Ta(110) on B-ended W2B(001) (CuAl2 structure) was studied in ML-r²SCAN+rVV10 (remark: this method failed a lab check), where its interfacial work of separation equals 5.58 J/m2.